| Formula | System | Functional | Remark | Result |
|---|---|---|---|---|
| gamma-Ni | dilute Pt impurity | ML-r²SCAN | - | heat of solution with respect to the pure elemental solute -0.13 eV |
| melt-quenched amorphous Sc0.38Pb0.36Hf0.26Ox | - | ML-r²SCAN+rVV10 | a learned potential made the glass | formation energy per atom -2.99 eV/atom |